# Surrogate-model predictions for real and hypothetical materials

With an ML model of a learned potential, we obtain for Ge$_{41}$As$_{27}$Te$_{26}$S$_6$ glass a density of 5.00 g/cm³.
Calculations on Ge$_{24}$Si$_{11}$As$_{12}$Te$_{39}$Se$_{14}$ glass with an ML model of a learned potential yield a density of 4.69 g/cm³.
With an ML model of a learned potential, we obtain for amorphous As20Sb15Si12Te53 a density of 5.18 g/cm³.
With an ML model of a learned potential, we obtain for Si$_{24}$Ge$_{20}$S$_{56}$ glass a density of 2.22 g/cm³.
Calculations on Ge$_{21}$Si$_{13}$Sb$_{12}$Se$_{54}$ glass with an ML model of a learned potential yield a density of 4.25 g/cm³.
With an ML model of a learned potential, we obtain for As$_{52}$Ge$_{10}$S$_{16}$Te$_{22}$ glass a density of 4.51 g/cm³.
With an ML model of a learned potential, we obtain for amorphous As57Mg43 oxynitride with 9% N a density of 3.63 g/cm³.
With an ML model of a learned potential, we obtain for Sc$_{0.56}$Si$_{0.29}$Al$_{0.08}$Mg$_{0.07}$O$_{0.962}$N$_{0.432}$ glass a density of 3.45 g/cm³.
With an ML model of a learned potential, we obtain for Si$_{23}$Se$_{77}$ glass a density of 3.35 g/cm³.
Calculations on Ga$_{38}$Sb$_{10}$Se$_{31}$Te$_{21}$ glass with an ML model of a learned potential yield a density of 4.98 g/cm³.
With an ML model of a learned potential, we obtain for amorphous Si87Sm13 oxide a density of 2.66 g/cm³.
With an ML model of a learned potential, we obtain for 32.5La$_2$O$_3$–47.7TiO$_2$–19.9SiO$_2$ glass (mol%) a density of 5.13 g/cm³.
Calculations on amorphous S77Ta19Al4 oxynitride with 31% N with an ML model of a learned potential yield a density of 4.02 g/cm³.
Calculations on amorphous Si92Al8 oxynitride with 27% N with an ML model of a learned potential yield a density of 2.52 g/cm³.
With an ML model of a learned potential, we obtain for amorphous La56V33Si11 oxide a density of 5.23 g/cm³.
Calculations on amorphous As63S37 with an ML model of a learned potential yield a density of 3.56 g/cm³.
With an ML model of a learned potential, we obtain for amorphous As95Ta5 oxide a density of 3.76 g/cm³.
With an ML model of a learned potential, we obtain for 87.6MgO–12.4Al$_2$O$_3$ glass (mol%) a density of 2.92 g/cm³.
Calculations on Si$_{0.75}$Ti$_{0.25}$O$_{1.714}$N$_{0.19}$ glass with an ML model of a learned potential yield a density of 2.57 g/cm³.
Calculations on Si$_{12}$As$_7$Te$_{71}$Se$_{10}$ glass with an ML model of a learned potential yield a density of 5.03 g/cm³.
With an ML model of a learned potential, we obtain for Al$_{0.9}$Y$_{0.1}$O$_{1.054}$N$_{0.297}$ glass a density of 3.27 g/cm³.
With an ML model of a learned potential, we obtain for Al$_{0.61}$Si$_{0.39}$O$_{1.407}$N$_{0.192}$ glass a density of 2.71 g/cm³.
Calculations on As$_{18}$Se$_{61}$Te$_{21}$ glass with an ML model of a learned potential yield a density of 4.60 g/cm³.
Calculations on La$_{0.61}$Si$_{0.39}$O$_{1.051}$N$_{0.429}$ glass with an ML model of a learned potential yield a density of 5.22 g/cm³.
Calculations on amorphous Sb30As11Se59 with an ML model of a learned potential yield a density of 4.97 g/cm³.
Calculations on Al$_{0.76}$Ti$_{0.24}$O$_{1.302}$N$_{0.212}$ glass with an ML model of a learned potential yield a density of 3.33 g/cm³.
With an ML model of a learned potential, we obtain for amorphous Ge16Ga17Se45Te22 a density of 4.73 g/cm³.
With an ML model of a learned potential, we obtain for Si$_{31}$S$_{33}$Te$_{36}$ glass a density of 3.03 g/cm³.
Calculations on amorphous Si46Y34Ti20 oxide with an ML model of a learned potential yield a density of 3.64 g/cm³.
Calculations on Ga$_{29}$Ge$_{17}$S$_{39}$Se$_{15}$ glass with an ML model of a learned potential yield a density of 3.81 g/cm³.
With an ML model of a learned potential, we obtain for Ge$_8$Ga$_8$Te$_{37}$Se$_{47}$ glass a density of 4.87 g/cm³.
Calculations on 89.5SiO$_2$–10.5Sc$_2$O$_3$ glass (mol%) with an ML model of a learned potential yield a density of 2.38 g/cm³.